Approximate values from a learned model for materials that may not exist (not calculations):

[ML-HSE06] TaP4Se6Cl5 (P-1, triclinic): predicted smallest direct gap = 2.39 eV
[ML-r²SCAN] MnFeB (manganese iron boride) (P-1, triclinic): bulk resistivity × electron mean free path = 18.8 ×10⁻¹⁶ Ω m²
[ML-r2SCAN+rVV10 shifted to the HSE06 gap] Cs2YUSe4 (cesium yttrium uranium selenide) (P2/m, monoclinic): predicted optical absorption onset relative to Eg = 0.029 eV
[ML-r2SCAN+rVV10 and r2SCAN] MgZn2Cd2Se5 (I-4m2): piezoelectric voltage constant g33 maximized over crystal orientation = 45 mV m/N